Estimates, from a fitted model

For each compound: ML-estimated fundamental gap [electronvolts]; ML-estimated highest phonon frequency [cm⁻¹]
Fe0.2Ga0.8AgI4O12 (#2) | 2.38 852
KP2RbSe8 | 2.29 450
KGaTe2 | 1.65 227
K0.25Rb0.75Zn2BCl2O3 (#155) | 6.27 1228
LiV0.11Ta0.89O3 | 3.93 924
BiTe0.5Se0.0875O0.2625S0.15 | 0.21 333
Cs2Hf0.99Re0.01Cl6 | 4.27 320
In2GaSb3 | 0.28 208
MnAs0.15V1.85O4 | 1.52 694
Gd3Bi2(SCl4)2 | 2.67 308
Ba3Ho2P3.2Zr0.8S16 | 2.84 591
Na0.8Li0.2F | 11.06 342
Ba0.2Sr0.8ZrN2 | 1.74 674
Sr0.02In0.98Se | 1.33 225
BaLiAs2IO8 | 3.92 920
BaTlAsSe3 | 1.69 257
Rb0.04Li1.96CO3 | 7.34 1505
Ag2Te1.5W1.5Mo3O16 | 2.67 989
BaLaCuS3 | 2.38 290
GdZn0.1Fe0.9O3 (Pnma) | 2.26 650
Na3Ag4S4 | 1.82 273
TbCeCl4 | 1.89 268
K2NiC4N4 | 3.42 2090
GaAs0.9Sn0.1 | 1.10 275